These calculated values have been blurred a little, so none is exact.

Within the approximate DFT-HSE06 approximation, the metastable transition level below conduction band (-3/-4) for Ca on Hf's site next to Sr on Hf's site in monoclinic HfO2 (P21/c) takes the value 3.8 eV.
As for S in place of N at the interface of Al0.25Ga0.75N on GaN(0001) (2.85×10¹⁴ per cm²), the segregation energy (from the interior of GaN) with approximate DFT-HSE06 comes out at about 0.0 eV.
[approximate DFT-r2SCAN] The energy relative to the main interface site (in place of In, in the second atomic layer of In0.25Ga0.75N) for tin sitting on gallium or indium sites where the In₀.₂₅Ga₀.₇₅N layer meets the underlying GaN(0001) (2.85×10¹⁴ per cm²) is -0.01 eV.
Based on approximate HSE06 + spin-orbit coupling, the hole barrier from the first layer into the second for aluminum antimonide/Al₀.₃₁₂₅In₀.₆₈₇₅As, (001) orientation, at the in-plane lattice constant of InAs is estimated at about 0.4 eV.
In this work, the energy relative to the main interface site (in place of Ga, in the second atomic layer of Al0.25Ga0.75As) for iron sitting on aluminum or gallium sites where the Al₀.₂₅Ga₀.₇₅As layer meets the underlying GaAs(001) (1.56×10¹⁴ per cm²) at the approximate DFT-HSE06 level is about 0.03 eV.
Method: approximate DFT-r2SCAN; property: segregation energy (from the interior of Si); structure: B replacing Ge or Si at the interface between Si₀.₅Ge₀.₅ and the Si(110) substrate (0.6×10¹⁴ per cm²) (remark: the alloy is an ordered stand-in); value: -0.10 eV.
Our approximate r2SCAN+rVV10 estimate of the unrelaxed work of separation for tin monoxide monolayer in contact with iron (100) (remark: the sheet didn't stay whole) is 2.10 J/m².
Entry for As on Si's site next to S on Si's site in diamond cubic Si (Fd-3m): approximate DFT-HSE06 binding energy (positive if they attract) (between neutral defects) = about 1.51 eV.
Evaluating the segregation energy (from the interior of GaN) for oxygen occupying the nitrogen site at the boundary between the Al₀.₂₅Ga₀.₇₅N layer and the underlying GaN(0001) (0.95×10¹⁴ per cm²) with approximate DFT-r2SCAN gives 0.1 eV.
Our approximate DFT-r2SCAN estimate of the segregation energy (from the interior of AlAs) for zinc sitting on aluminum or gallium sites where the AlAs layer meets the underlying GaAs(001) (0.78×10¹⁴ per cm²) is about -0.26 eV.
Entry for a-Ti₀.₃₃Si₀.₆₇/Si (contact sample 2, dopant: Ga_Si, plane 3, site 4, NN: 4 Si): approximate r2SCAN (VASP, relaxed) shift of the electron barrier = about 0.63 eV.
This section concerns a lead iodide/Bi₂Te₂Se heterobilayer (remark: this method failed a lab check: barrier for holes), whose hole barrier from the lower sheet into the upper in approximate r2SCAN+rVV10 with HSE06 band edges is 1.0 eV.
With approximate HSE06 + spin-orbit coupling, the segregation energy from the bulk for a-Mo₀.₃₃Si₀.₆₇/Si (contact sample 1, dopant: Al_Si, plane 4, site 1, NN: 4 Si) is -0.78 eV.
